## tetragonal ordered Mg0.5Zn1.5NbIr (space group I-42d, tetragonal)
ML-r2SCAN results
estimated least direct gap slope with log volume: 0.0 eV

## NiSnSe3 (space group C2/m)
ML-r²SCAN+rVV10 results
cohesive energy: 3.6 eV/atom